amorphous SiO₂/HfO₂ gate stack with 50% Mo–50% Ce oxide dipole layer / ML-r2SCAN (remark: a learned potential made the glass; this method failed a lab check; the HfO2 is largely crystalline) / threshold shift -0.46 V
cubic CdAl₂O₄ [Fd-3m], Cd interstitial migration, ion charge: 2, path: the easiest / ML-r²SCAN on a learned potential's paths / migration barrier 0.2 eV
RuAl(100) [Pm-3m]/ZrSiS(001) [P4/nmm], coincidence cell 2 / ML-r²SCAN+rVV10 (remark: this method failed a lab check) / work of separation 3.1 J/m²
orthorhombic Cs₂ZnI₄(001) slab [Pnma] / ML-r²SCAN+rVV10 / ionization potential 5.8 eV
orthorhombic NbIr(112) slab [Cmcm] / ML-RPBE / adsorption energy of N by RPBE -1.1 eV
interface of SrZrₓSn₁₋ₓO₃ (x = 0.75) with NaTaₓSb₁₋ₓO₃ (x = 0.5) grown on SrHf₀.₅Ti₀.₅O₃(001) / an ML model of a dielectric-dependent hybrid+SOC (remark: this method failed a lab check) / electron barrier from the first layer into the second -1.5 eV
Ca/ZnO(000-1) interface / ML-r²SCAN with HSE06 band edges (remark: this method failed a lab check) / electron barrier -0.2 eV
Hf17H13TiO3 [P-1] / ML-HSE06 / predicted band gap 0.0 eV
HfSeS glass (atomic ratio Hf:Se:S = 6:14:80) / ML-r2SCAN (remark: a learned potential made the glass) / static dielectric constant 5.8
glassy CoHfNiSi (atomic ratio Co:Hf:Ni:Si = 59:18:11:12) / ML-r2SCAN (remark: a learned potential made the glass; the modulus is about 15% above a fully relaxed glass's) / Young's modulus 151 GPa
amorphous Al44La40Hf16 oxide / ML-r²SCAN+rVV10 (remark: a learned potential made the glass) / density 5.7 g/cm³
interface of LaGaO₃ with SrSnₓTi₁₋ₓO₃ (x = 0.75) grown on SrZrO₃(001) / an ML model of a dielectric-dependent hybrid+SOC (remark: this method failed a lab check) / hole barrier from the first layer into the second 0.4 eV
Sc2S3 [I41/amd], Sc vacancy, in the growth that favours it most / ML-r²SCAN with HSE06 band edges (remark: further charges may be stable) / formation energy with Fermi level in mid gap 2.2 eV
trigonal NaAc₃Mn₂O₉ [P-3m1] / ML-r²SCAN+U / predicted band gap 2.6 eV
rhombohedral Ca₃ZnO₄ [R-3m] / ML-r2SCAN / predicted band gap 3.8 eV
interface between largely disordered ScTc and a-ZrO₂, interfacial oxygen 4.5 nm⁻² / ML-r2SCAN (remark: a learned potential made the glass) / unrelaxed work of separation 4.6 J/m²